Task: estimate the ML-r2SCAN result for orthorhombic lanthanum niobium oxide LaNb3O9 (space group Pnma).
Answer: single-crystal elastic constant C33 287 GPa

Task: estimate the ML-r²SCAN+rVV10 result for tetragonal strontium rhodium antimonide SrRhSb (space group P4/m).
Answer: single-crystal elastic constant C33 104 GPa

Task: estimate the ML-r2SCAN result for tetragonal Rh-Mn-Ga compound Rh3MnGa2 (space group P4/mmm).
Answer: single-crystal elastic constant C33 300 GPa

Task: estimate the ML-r2SCAN result for La7Ir4Cu (space group Cm).
Answer: single-crystal elastic constant C33 76 GPa

Task: estimate the ML-r2SCAN result for Mg4Ge (space group P-1).
Answer: single-crystal elastic constant C33 76 GPa

Q: What does ML-r2SCAN give for tetragonal Ba-Sc-Au-Zn compound Ba2ScAu4Zn3 (space group P-4m2)?
A: The single-crystal elastic constant C33 is 82 GPa.

Q: What does ML-r²SCAN+rVV10 give for LaYAsS (space group R3m)?
A: The single-crystal elastic constant C33 is 132 GPa.

Q: What does ML-r²SCAN+U give for monoclinic Co3Sb(VO4)4 (space group Pm)?
A: The single-crystal elastic constant C33 is 126 GPa.

Task: estimate the ML-r²SCAN+rVV10 result for orthorhombic Y-Mg-In compound Y5Mg2In3 (space group Pbam).
Answer: single-crystal elastic constant C33 100 GPa

Task: estimate the ML-r2SCAN result for monoclinic La-Zn-Pt-Rh compound La5Zn5Pt8Rh2 (space group Pm).
Answer: single-crystal elastic constant C33 160 GPa

Task: estimate the ML-r2SCAN result for triclinic CrSi3MoW7 (space group P1).
Answer: single-crystal elastic constant C33 470 GPa

Q: What does ML-r²SCAN+rVV10 give for trigonal PdMoTeSeO2 (space group P3m1)?
A: The single-crystal elastic constant C33 is 38 GPa.

Task: estimate the ML-r2SCAN result for hexagonal Hf24Cr3As8Ru (space group P-62m).
Answer: single-crystal elastic constant C33 214 GPa

Q: What does ML-r2SCAN give for tetragonal Ti-Ni-Rh compound Ti2NiRh (space group P4/mmm)?
A: The single-crystal elastic constant C33 is 251 GPa.

Task: estimate the ML-r2SCAN result for monoclinic KMg3(HAsO4)2(AsO4) (space group Pm).
Answer: single-crystal elastic constant C33 130 GPa

Task: estimate the ML-r2SCAN result for hexagonal hafnium cobalt silicide Hf2Co12Si7 (space group P-6).
Answer: single-crystal elastic constant C33 332 GPa

Q: What does ML-r²SCAN+U+rVV10 give for orthorhombic Mo3Ir2S5F10 (space group Immm)?
A: The single-crystal elastic constant C33 is 53 GPa.

Q: What does ML-r2SCAN give for La2Zr2Nb2Al3Pd15 (space group C222)?
A: The single-crystal elastic constant C33 is 206 GPa.

Q: What does ML-r²SCAN+rVV10 give for rhombohedral B4Se2S (space group R-3m)?
A: The single-crystal elastic constant C33 is 40 GPa.

Q: What does ML-r²SCAN+U+rVV10 give for orthorhombic rubidium aluminum vanadium fluoride RbAlVF6 (space group Imma)?
A: The single-crystal elastic constant C33 is 96 GPa.

Q: What does ML-r2SCAN give for tetragonal Y6In2Si6SnB15 (space group P4/mmm)?
A: The single-crystal elastic constant C33 is 207 GPa.

Q: What does ML-r2SCAN give for hexagonal As6MgTe2 (space group P-62m)?
A: The single-crystal elastic constant C33 is 39 GPa.

Q: What does ML-r2SCAN give for monoclinic vanadium molybdenum boride V11MoB8 (space group P2/m)?
A: The single-crystal elastic constant C33 is 526 GPa.

Q: What does ML-r²SCAN+U give for Hg2AlMoO6 (space group P21/c)?
A: The single-crystal elastic constant C33 is 275 GPa.

Q: What does ML-r2SCAN give for orthorhombic V-Pd-Fe compound V6Pd5Fe (space group Immm)?
A: The single-crystal elastic constant C33 is 257 GPa.

Q: What does ML-r2SCAN give for ZrTaAs (space group Pnma)?
A: The single-crystal elastic constant C33 is 315 GPa.

Q: What does ML-r2SCAN give for tetragonal MnGeSr4Zn2 (space group P4/mmm)?
A: The single-crystal elastic constant C33 is 55 GPa.

Task: estimate the ML-r2SCAN result for monoclinic magnesium nickel oxide MgNiO4 (space group P2/c).
Answer: single-crystal elastic constant C33 279 GPa

Task: estimate the ML-r2SCAN result for orthorhombic silver platinum silicide AgPtSi2 (space group Cmcm).
Answer: single-crystal elastic constant C33 258 GPa

Q: What does ML-r²SCAN+U give for CdNiFe4O8 (space group R3m)?
A: The single-crystal elastic constant C33 is 274 GPa.

Q: What does ML-r²SCAN+rVV10 give for orthorhombic ClH7Ba2O5 (space group Fmm2)?
A: The single-crystal elastic constant C33 is 63 GPa.

Task: estimate the ML-r2SCAN result for hexagonal Mg-Ir-Pd-Cu compound Mg3IrPd2Cu3 (space group P-62m).
Answer: single-crystal elastic constant C33 171 GPa